Please note that all values here are machine-learned estimates of the indicated method's results, not actual calculations or measurements. Some random noise has been added.

In estimated r²SCAN, the interfacial segregation energy associated with the vanadium interstitial at the buried interface of ZrGe₂-covered SiGe(100) (remark: an idealized interface) is about -2.75 eV.
[estimated r²SCAN] The relaxed work of separation (cost per unit area of detaching the film, with the impurity on the more favourable face) for the TiAl(101)/HfO₂(210) (polar orthorhombic hafnia structure) interface after the addition of Si impurities at 1.1e15 cm⁻² (remark: not checked against measurements) is 1.2 J m-2.
In the case of an overlayer of Cu(111) on Ti₂N(111) (anti-rutile structure) with an amount of B equivalent to 0.55 ML at the buried interface (remark: this method has passed no lab check, and failed one on pairs that react), the relaxed work of separation (cost per unit area of detaching the film, with the impurity on the more favourable face) from estimated r2SCAN+rVV10 is 3.84 J m-2.
For Cl_i–Si_Ti in anatase TiO2 (No. 141), the binding energy E_b (positive means attraction) for neutral pair from neutral constituents expected from estimated HSE06 is 0.2 eV.
The estimated HSE06 value of the binding energy of the complex for neutral defects (positive means attraction) for the complex formed by the Ni interstitial and the Pt interstitial in diamond cubic silicon (Fd3̄m, no. 227) is about 0.9 eV.
For the Mn_i defect at the interface between Yb and Si(100) (remark: an idealized interface), the segregation energy (minimum dopant energy over interface sites minus its energy within the semiconductor) expected from estimated r²SCAN is about -1.67 eV.
If you need the relaxed separation work (lower of the values for leaving the impurity on the film or on the substrate) for AgMg(110) on ZrO₂(111) (baddeleyite structure) with 9.4e14 atoms/cm² of S trapped beneath the film (remark: this method failed a lab check: a work of adhesion's change between two substrates), estimated r2SCAN+rVV10 gives about 0.8 J m-2.
Result for a substitutional Cu dopant next to a substitutional Ru dopant in diamond-cubic germanium, estimated HSE06 level, binding energy E_b (> 0 is attractive) for neutral defects: 0.2 eV.
